crystal, symmetry, system, functional, remark, result
O₆SeSr₂Zn (0001), R3̄m, -, ML-r2SCAN, -, VBM depth below vacuum 4.8 eV
CaPdF₆ (011̄2) (R3̄) with a Ca₂Ge (100) (Pnma) overlayer, -, -, ML-r2SCAN+rVV10 with HSE06 band edges, -, barrier height for holes going from Ca₂Ge to CaPdF₆ 3.4 eV
"amorphous HfGeMgAlON (20.7 at.% Hf, 8.6 at.% Ge, 3.9 at.% Mg, 2.5 at.% Al, 60.4 at.% O and 3.9 at.% N)", -, -, ML-r2SCAN+rVV10, a learned potential made the glass, Young's modulus 131 GPa
InN₆Ta₃, I4̄2d, -, ML-r2SCAN, -, formation enthalpy -0.9 eV/atom
C₂CaO₆Sr, Pmc2₁, point defect F_O, ML-HSE06, further charges may be stable, acceptor level (0/1−) above Ev 3.8 eV
SrAg6Sb2, P4/mmm, -, ML-r2SCAN, -, modulus of rigidity (G) 17 GPa
Sc18C5N10, C2/m, -, ML-r2SCAN, -, electrical resistivity at 300 K 31 μΩ·cm
YOF (011̄2) (R3̄m) with a ZnO (0001)A (P6₃mc) overlayer, -, -, ML-r2SCAN+rVV10 with HSE06 band edges, -, barrier height for holes going from ZnO to YOF 0.8 eV
CsCaF3, Ima2, (010) surface, ML-r2SCAN+rVV10, -, VBM depth below vacuum 7.2 eV
BeFr₃O₁₆Rh₈, Pm, "neutral point defect V_O, under oxygen-rich conditions", ML-r2SCAN, -, defect formation enthalpy ΔHf 2.2 eV
Al₂Cs₃H₉, P6₃/mmc, -, ML-r2SCAN, -, effective mass (holes) 2.3 m_0
Al₂O₃ (alumina), R3̄c, "point defect Ni_Al, at the chemical potential limit most favorable to the defect", ML-r2SCAN with HSE06 band edges, further charges may be stable, formation energy (EF = Eg/2) 0.0 eV
ZrC (001) with a Rh (111) overlayer, -, -, ML-r2SCAN+rVV10, this method failed a lab check, ideal work of separation 3.6 J m⁻²
As₂Te₃ (001) (C2/m)/Ga₂Te₅ (101) (I4/m), -, -, ML-r2SCAN+rVV10, this method failed a lab check, ideal work of separation 0.3 J m⁻²
BiInO₃, Ibca, -, ML-evGW0, -, predicted bandgap energy 3.8 eV
InGaO₃ (101̄2) (P6₃/mmc) with an InNbO₄ (010) (P2/c) overlayer, -, -, ML-r2SCAN+rVV10 with HSE06 band edges, -, barrier height for holes going from InNbO₄ to InGaO₃ 0.1 eV
Ag3PS4, Pmn21, Ni on Ag's site, ML-HSE06, further charges may be stable, donor level (1+/0) above Ev 0.8 eV
Pt₃Sn (111)/1L-Bi₂Te₃ junction, -, -, ML-r2SCAN+rVV10, -, Wad (unrelaxed) 1.1 J m⁻²
TiVReOs, F-43m, -, ML-r2SCAN+rVV10, -, predicted bandgap energy 0.0 eV
Cu₂MgS₃SeSi, Cm, -, "ML-r2SCAN, averaged at 300 K, over all directions", -, average hole effective mass 1.2 m_0
GeSiSe2, R3m, -, ML-r2SCAN, -, electronic part of the relative permittivity at the r²SCAN level 13
O₅PSb (010), Cc, -, ML-r2SCAN, -, VBM depth below vacuum 8.7 eV
"amorphous Se-Ti-Te (7 at.% Ti and 4 at.% Te, balance Se)", -, -, ML-r2SCAN, a learned potential made the glass, static k value 10
W (111) (Im3̄m)/MgB₂ (101̄1) (P6/mmm), -, -, ML-r2SCAN+rVV10, this method failed a lab check, ideal work of separation 3.9 J m⁻²